Learned estimates of DFT results for known or invented materials (not first-principles results)

Task: estimate the ML-r²SCAN result for the HfIr3/aluminum phosphide (110) interface.
Answer: γ_int 0.66 J/m^2

Task: estimate the ML-r2SCANh result for rhombohedral N4 Pa2 Ra1 (#160) (remark: without LO-TO splitting).
Answer: highest optical phonon frequency at Γ 659 cm⁻¹

Task: estimate the ML-r²SCAN result for V_Fe (q = 0) in orthorhombic Fe1 Ga2 (#59) (under iron-rich conditions).
Answer: energy of formation 0.77 eV

Task: estimate the ML-r²SCAN result for the (001) surface of TiCuAl2 (P4/mmm).
Answer: surface energy σ 2.09 J/m^2

Task: estimate the ML-HSE06+SOC result for InAs/AlAs0.75Sb0.25 on InP(001) (remark: this method failed a lab check).
Answer: barrier height for holes going from InAs to AlAs0.75Sb0.25 0.30 eV

Q: What does ML-r²SCAN give for monoclinic Al1 P3 Sc6 (#14)?
A: The plasma frequency is 1.65 eV.

Q: What does ML-HSE06+SOC give for Al0.25Ga0.75As/In0.25Al0.75As0.75P0.25 on AlAs0.55Sb0.45(001) (remark: this method failed a lab check)?
A: The barrier height for holes going from Al0.25Ga0.75As to In0.25Al0.75As0.75P0.25 is 0.41 eV.

Task: estimate the ML-HSEsol result for tetragonal N5 W1 Y3 (#129).
Answer: estimated energy band gap 1.54 eV